crystal & symmetry & system & method & remark & result \\
\hline
MnNbCu4Pt2 & P4/nmm & - & ML-r²SCAN & probably metallic, and in good metals electrons carry most of the heat & minimum lattice thermal conductivity 0.89 W/(m K) \\
Ba$_3$SrPa$_2$O$_9$ & P-3m1 & - & ML-r2SCAN+SOC & - & conduction spin splitting coefficient α 0.0000 eV Å \\
TiNb7Co8Ir8 & P6/mmm & - & ML-r²SCAN & - & permittivity at 633 nm (ε1) 10.3 \\
CoC$_6$N$_6$H$_3$ & P-31m & absolute temperature 300 K & ML-r²SCAN & - & median speed (heat carriers) 2.99 km/s \\
Co$_2$Hg(HF$_2$)F$_4$ & C2/m & - & ML-r2SCAN shifted to the HSE06 gap & - & birefringence at 589 nm 0.156 \\
Sc$_3$Pd$_2$Zn$_7$ & R-3m & - & ML-r²SCAN & - & interband ε2 (2 eV) 8.0 \\
Sr$_2$Pd$_3$RhGa$_4$ & P-4m2 & - & ML-r²SCAN & - & volume 19.6 Å³/atom \\
IrCo5Ga4 & P4/mmm & - & ML-r²SCAN & - & least unscreened plasma energy over polarisations 2.34 eV \\
orthorhombic Zr$_3$AlN(010) on top of cubic BaS(100) & - & - & ML-r2SCAN+rVV10 with HSE06 band edges & this method failed a lab check & hole barrier 2.96 eV \\
Mg$_2$Pd$_5$Cu & Immm & - & ML-r²SCAN & - & resistivity times mean free path along best axis 12.4 ×10⁻¹⁶ Ω m² \\
Ag$_3$NbS$_4$ & P-43m & tungsten atom occupying a niobium lattice site (WNb), under the most favorable growth conditions for the defect & ML-r2SCAN+rVV10 with HSE06 band edges & further charges may be stable & formation energy with Fermi level at valence band top (charge 0) 1.73 eV \\
MoAuPt4 & C2/m & - & ML-r²SCAN & - & permittivity at 633 nm (ε2) 36.4 \\
Ti3Zn4Pd2O14 & Cmcm & - & ML-r²SCAN & - & predicted least direct gap 1.55 eV \\
C9H12Ta4O3 & P-1 & - & ML-r2SCAN+SOC & - & valence spin splitting 0.00 meV \\
Ba2MnInS5 & Cmc21 & - & ML-r2SCAN+rVV10 & - & density 4.41 g/cm³ \\
FeMoO4 & Imma & - & ML-r2SCAN+U & - & widest phonon gap 100 cm-1 \\